Surrogate-model predictions

crystal  theory  remark  work of separation [J/m²]
cubic Fe(111) covered by fcc Cu(111)  surrogate r²SCAN+rVV10  -  3.4
orthorhombic BaAg<sub>2</sub>(112) covered by hexagonal WN(0001)  surrogate r²SCAN+rVV10  -  2.7
InSe(0001) [P-6m2] covered by antiperovskite Ti<sub>3</sub>InN(100)  surrogate r²SCAN+rVV10  this method failed a lab check: work of separation  1.7
Cmcm YSi(010) on P42/mnm MgTa2O6(101)  surrogate r²SCAN+rVV10  this method failed a lab check: work of separation  1.4
Fm-3m Cu(100) on C2/m Nb2Se(001)  surrogate r²SCAN+rVV10  -  1.7
Pm-3m ScAl3(100) on Pbca PdS2(001)  surrogate r²SCAN+rVV10  this method failed a lab check: work of separation  1.4
cubic RbF(100) covered by cubic LaPd<sub>3</sub>(100)  surrogate r²SCAN+rVV10  this method failed a lab check: work of separation  0.5
hexagonal BeO(11-20) covered by cubic SrTl(100)  surrogate r²SCAN+rVV10  this method failed a lab check: work of separation  0.7
hexagonal Nb<sub>3</sub>Se<sub>4</sub>(10-10) covered by fcc Al(111)  surrogate r²SCAN+rVV10  -  1.4
Cmcm TiSi2(010) on I4/mcm Ta2Si(101)  surrogate r²SCAN+rVV10  -  4
cubic BaF<sub>2</sub>(111) covered by orthorhombic Ag<sub>2</sub>O<sub>3</sub>(110)  surrogate r²SCAN+rVV10  -  0.7
P4/mbm Ta3B2(110) on R-3m RbErO2(0001)  surrogate r²SCAN+rVV10  this method failed a lab check: work of separation  0.5